Machine-learning estimates, not calculations

Task: estimate the surrogate HSE06 result for the complex formed by a Co interstitial defect and Nb on the Hf site in baddeleyite-type HfO2.
Answer: binding energy (positive if they attract) (Nb_Hf(0) + Co_i(+1) → Nb_Hf–Co_i(+1)) 0.27 eV